Task: estimate the ML-r²SCAN+rVV10 shifted to the HSE06 gap result for C14H12INO [P-1].
Answer: V-number 15.0

Q: What does ML-r²SCAN shifted to the HSE06 gap give for Rb4RhF7 [F-43m]?
A: The V-number is 69.

Q: What does ML-r²SCAN+rVV10 shifted to the HSE06 gap give for Mn2ScO3I [P4/nmm]?
A: The V-number is 20.6.

Task: estimate the ML-r²SCAN shifted to the HSE06 gap result for CsCO2F [P21/m].
Answer: V-number 74